Machine-learning estimates, not calculations

cubic LiZn(111)/orthorhombic iridium monosilicide (011); surrogate r2SCAN+rVV10; work of separation: 2.31 J/m²
B1 thorium monoselenide (100)/tetragonal zinc fluoride (100); surrogate r2SCAN+rVV10 (remark: this method failed a lab check: work of separation); work of separation: 1.11 J/m²
tetragonal yttrium tetraboride (100)/tetragonal tungsten disilicide (110); surrogate r2SCAN+rVV10; work of separation: 2.83 J/m²
tetragonal indium bismuthide (001)/ζ-Fe2N-type ditungsten carbide (111); surrogate r2SCAN+rVV10; work of separation: 2.35 J/m²
cubic potassium hexachloropalladate(IV) (110)/orthorhombic La₃TaO₇(001); surrogate r2SCAN+rVV10; work of separation: 0.86 J/m²
hexagonal ruthenium(0001)/orthorhombic barium zinc oxysulfide (011); surrogate r2SCAN+rVV10 (remark: this method failed a lab check: work of separation); work of separation: 1.42 J/m²
cubic AuZn(100)/ε-GaSe(0001); surrogate r2SCAN+rVV10 (remark: this method failed a lab check: work of separation); work of separation: 0.54 J/m²
cubic PdCu₃(100)/hexagonal zirconium(0001); surrogate r2SCAN+rVV10; work of separation: 4.18 J/m²
P63/mmc Dy(10-10) on I4/m Hf5Te4(110); surrogate r2SCAN+rVV10; work of separation: 1.69 J/m²
Pu2C3-type yttrium sesquicarbide (100)/cubic tantalum carbide (100); surrogate r2SCAN+rVV10; work of separation: 1.74 J/m²
tetragonal pentatantalum trisilicide (211)/cubic barium telluride (100); surrogate r2SCAN+rVV10 (remark: this method failed a lab check: work of separation); work of separation: 0.91 J/m²
cubic potassium hexachlorostannate (100)/tetragonal krypton difluoride (112); surrogate r2SCAN+rVV10; work of separation: 0.17 J/m²
cubic Nb₃Pt(110)/orthorhombic lithium triborate (100); surrogate r2SCAN+rVV10 (remark: this method failed a lab check: work of separation); work of separation: 1.62 J/m²
monoclinic CuAl(001)/half-Heusler niobium iron antimonide (110); surrogate r2SCAN+rVV10 (remark: this method failed a lab check: work of separation); work of separation: 2.61 J/m²
Pnma Sb2S3(100) on Fdd2 Au2O3(110); surrogate r2SCAN+rVV10; work of separation: 1.45 J/m²
cubic yttrium dihydride (111)/cubic argon(111); surrogate r2SCAN+rVV10 (remark: this method failed a lab check: work of separation); work of separation: 0.21 J/m²
tetragonal titanium trialuminide (001)/tetragonal dimolybdenum boride (101); surrogate r2SCAN+rVV10; work of separation: 4.44 J/m²
P4/mmm Ba2Nb5O9(001) on P6/mmm ScB2(10-11); surrogate r2SCAN+rVV10; work of separation: 1.87 J/m²
tetragonal trinickel phosphide (101)/orthorhombic SrCaSi(100); surrogate r2SCAN+rVV10 (remark: this method failed a lab check: work of separation); work of separation: 2.02 J/m²
tetragonal praseodymium oxytelluride (101)/NaCl-type potassium hydride (100); surrogate r2SCAN+rVV10; work of separation: 0.56 J/m²
hexagonal ruthenium(10-10)/orthorhombic Bi₂GeO₅(110); surrogate r2SCAN+rVV10 (remark: this method failed a lab check: work of separation); work of separation: 1.87 J/m²
FeSi-type PdGa(100)/cubic rubidium hexachlorotellurate (110); surrogate r2SCAN+rVV10 (remark: this method failed a lab check: work of separation); work of separation: 0.33 J/m²
monoclinic scandium niobate (010)/tetragonal KAgO(110); surrogate r2SCAN+rVV10; work of separation: 0.64 J/m²
orthorhombic perovskite lanthanum chromite (110)/palmierite-type strontium orthovanadate (0001); surrogate r2SCAN+rVV10; work of separation: 1.37 J/m²